Neural-network predictions for materials that may not exist (not simulated directly):

We ran ML-r2SCAN on Al5Co5IrRhZr (space group P1) and found that its bulk modulus K is 179 GPa.
When nickel vacancy hopping in Co2Ni3 (space group C2/m) (path: the easiest) is calculated with ML-r2SCAN on a learned potential's paths, the migration energy ΔEm is 1.1 eV.
We ran ML-r2SCAN+rVV10 on Mg4Cd4As3PI4 (space group P2/c) and found that its me* is 0.21 m_e.
When MoN3Sc (space group P-1) is calculated with ML-r2SCANh, the static k value is 23.
When AgCuZnBeTe4 (space group P2) is calculated with ML-HSE06+D3, the formation energy per atom is -0.2 eV per atom.
We ran ML-HSE06 on Al3BCs2F16 (space group C2/c) and found that its predicted band gap is 7.4 eV.
When amorphous Sr0.7Si0.3O1.13N0.11 is calculated with ML-r2SCAN (remark: a learned potential made the glass), the formation energy per atom is -2.9 eV per atom.
When Fe4V2Sn3C3 (space group C2/c) is calculated with ML-r2SCAN, the predicted band gap is 0.0 eV.
We ran ML-r2SCAN with HSE06 band edges on the AlGaN2 (0001)/Ta3Sb interface (remark: this method failed a lab check) and found that its n-type barrier height is 1.2 eV.
When a tungsten-on-sulfur antisite (W(S)) in tungsten disulfide (space group R3m) is calculated with ML-HSE06 (remark: further charges may be stable), the acceptor ionization energy (1-/0) is 1.1 eV.
When amorphous Co78P13B9 is calculated with ML-r2SCAN (remark: a learned potential made the glass), the dens. is 8.1 g cm⁻³.
When a (10-11)-oriented AgSn surface (space group P6_3/mmc) is calculated with ML-r2SCAN, the work function Φ is 4.3 eV.
When Cl5Ge2Rb (space group I4/mcm) is calculated with ML-r2SCAN+rVV10, the me* is 0.6 m_e.
We ran an ML model of a dielectric-dependent hybrid+SOC on the PbTi0.25Zr0.75O3/Y0.5La0.5ScO3 interface on LaScO3(001) (remark: this method failed a lab check) and found that its ΔEv (PbZr0.75Ti0.25O3 relative to La0.5Y0.5ScO3) is 0.9 eV.
When Y6FeGe8Rh6Pb (space group Cmmm) is calculated with ML-r2SCAN, the shear modulus μ is 53 GPa.
We ran ML-r2SCAN+rVV10 on As2BiScZn (space group Cm) and found that its shear modulus μ is 28 GPa.
When Ag8Au3 (space group C2/m) is calculated with ML-r2SCAN+rVV10, the shear modulus μ is 33 GPa.
When HfSi on α-Ga2O3(0001) is calculated with ML-r2SCAN, the interface energy E_int is -2.9 J m⁻².
We ran ML-r2SCAN on La4SiO8 (space group Pnma) and found that its static k value is 20.
We ran an ML model of a dielectric-dependent hybrid+SOC on the SrTi0.25Hf0.75O3/Ag0.5K0.5NbO3 interface on PbSnO3(001) (remark: this method failed a lab check) and found that its ΔEv (SrHf0.75Ti0.25O3 relative to K0.5Ag0.5NbO3) is -0.7 eV.
We ran ML-r2SCAN+rVV10 on MgNa2Se2 (space group Ibam) and found that its formation energy per atom is -1.3 eV per atom.
We ran ML-GW (G0W0@r2SCAN) on Ca6CuIr4O21Zn2 (space group C2) and found that its predicted band gap is 0.9 eV.
We ran ML-r2SCAN on Al12Ba6Fe3Ga9Ge2Si3 (space group P-4m2) and found that its shear modulus μ is 42 GPa.
When Ag3PaSe6Sr2 (space group Cmcm) is calculated with ML-r2SCAN+rVV10, the hole eff. mass is 0.8 m_e.